# Surrogate-model predictions for materials that may not exist

Compound; Symmetry; Case; Theory; Ionisation energy [eV]
CaY2Te4; R-3m; (01-18) surface; ML-r2SCAN+rVV10; 5.21
NbON; Pca2_1, no. 29; (010) face; ML-r2SCAN+rVV10; 7.16
AlPO4; C2, no. 5; (010) face; ML-r2SCAN; 8.29
KBeTaO4; Pnma, no. 62; (121) face; ML-r2SCAN; 6.06